Estimated by a model fitted to DFT

TaP(103) [I4$_{1}$md]/KNO$_{3}$(11$\bar{2}$0) [R3m] interface by ML-estimated r2SCAN+rVV10 (remark: this method failed a lab check: work of separation) -> work of separation per unit area 0.63 J/m^2
KLaTe$_{2}$(10$\bar{1}$1) [R$\bar{3}$m]/PbS(110) [Fm$\bar{3}$m] interface by ML-estimated r2SCAN+rVV10 -> work of separation per unit area 0.42 J/m^2
Nb$_{2}$Se$_{3}$(10$\bar{1}$) [P2$_{1}$/m]/Ag$_{2}$O$_{3}$(010) [Fdd2] interface by ML-estimated r2SCAN+rVV10 (remark: this method failed a lab check: work of separation) -> work of separation per unit area 1.85 J/m^2
P21/m V2O5(001) on R-3m RbLaS2(0001) by ML-estimated r2SCAN+rVV10 -> work of separation per unit area 0.49 J/m^2
TaN(100) [Fm$\bar{3}$m]/PtS$_{2}$(0001) [P$\bar{3}$m1] interface by ML-estimated r2SCAN+rVV10 (remark: this method failed a lab check: work of separation) -> work of separation per unit area 1.62 J/m^2
SrGa$_{4}$(103) [I4/mmm]/CaBr$_{2}$(010) [Pnnm] interface by ML-estimated r2SCAN+rVV10 (remark: this method failed a lab check: work of separation) -> work of separation per unit area 0.39 J/m^2
P4/mmm FePt(100) on Pm-3m LuPd(100) by ML-estimated r2SCAN+rVV10 -> work of separation per unit area 4.24 J/m^2
Nb$_{3}$B$_{4}$(001) [Immm]/RbLaSe$_{2}$(0001) [R$\bar{3}$m] interface by ML-estimated r2SCAN+rVV10 (remark: this method failed a lab check: work of separation) -> work of separation per unit area 0.25 J/m^2
K(110) on Ta2Si(101) (CuAl2 structure) by ML-estimated r2SCAN+rVV10 (remark: this method has passed no lab check, and failed one on pairs that react) -> interface separation energy 0.96 J/m^2
SiC(110) [F$\bar{4}$3m]/SnTe(111) [Fm$\bar{3}$m] interface by ML-estimated r2SCAN+rVV10 -> work of separation per unit area 1.22 J/m^2
SnO$_{2}$(110) [P4$_{2}$/mnm]/PtO$_{2}$(010) [Pnnm] interface by ML-estimated r2SCAN+rVV10 -> work of separation per unit area 1.98 J/m^2
P-3m1 Mg3Sb2(0001) on P63mc BeO(10-10) by ML-estimated r2SCAN+rVV10 -> work of separation per unit area 1.01 J/m^2
MgAg(110) [Pm$\bar{3}$m]/SnO$_{2}$(100) [P4$_{2}$/mnm] interface by ML-estimated r2SCAN+rVV10 (remark: this method failed a lab check: work of separation) -> work of separation per unit area 2.22 J/m^2
Fm-3m TbAs(100) on Pm-3m LuPd(100) by ML-estimated r2SCAN+rVV10 -> work of separation per unit area 2.05 J/m^2
TaB$_{2}$(10$\bar{1}$1) [P6/mmm]/Cu$_{3}$Ge(001) [Pmmn] interface by ML-estimated r2SCAN+rVV10 -> work of separation per unit area 2.44 J/m^2
Im-3m V(100) on C2/m Zn2V2O7(110) by ML-estimated r2SCAN+rVV10 (remark: this method failed a lab check: work of separation) -> work of separation per unit area 3 J/m^2